At the ML-r²SCAN level, a single gallium impurity atom in bcc columbium shows a heat of solution from its element of -0.8 eV.

At the ML-HSE06 + spin-orbit coupling level, In0.5Ga0.5As/Al0.1875Ga0.8125As on InP(001) (remark: this method failed a lab check) shows a hole barrier from the first layer into the second of -0.1 eV.

At the ML-r²SCAN level, La7O48Rb24Sb16Y [P-3m1] (absolute temperature 300 K) shows an isotopically pure lattice thermal conductivity of 1.1 W/(m K).

According to ML-HSE06 on a learned potential's paths, magnesium vacancy hopping in Hf2MgO5 [Cmcm] (ion charge: 2, path: the easiest) has a migration barrier of 1.5 eV.

At the ML-r²SCAN level, RbNaHfF6 [P-31c] shows a hole mass of 32 m_e.

At the ML-r²SCAN+rVV10 level, C15H18Hf2O2S [P-1] shows a hole mass of 8 m_e.

According to ML-r²SCAN+rVV10 with HSE06 band edges, cubic TmAu(110) on cubic Sc2O3(110) (remark: this method failed a lab check; 4f levels left out) has an electron barrier of 1.0 eV.

At the ML-r²SCAN with HSE06 band edges level, H_{i} in Ge3HfMo3O20Se2 [P1] (at the defect's most favorable μ limit) (remark: further charges may be stable) shows a formation energy with Fermi level in mid gap of 0.2 eV.

According to ML-r²SCAN+rVV10, the (20-1) surface plane of BaLaO [C2/m] has a surface energy of 0.4 J/m².

According to ML-HSE06 on a learned potential's paths, strontium vacancy hopping in O6Ru2Sr [P-31m] (ion charge: 2, path: the easiest) has a migration barrier of 2.2 eV.

According to ML-r²SCAN, Al3Fe5Ni3Y4 [Pmm2] has a predicted band gap of 0.0 eV.

At the ML-r²SCAN level, lithium copper pyrophosphate (Li2CuP2O7) [P21/c] shows a hole mass of 13 m_e.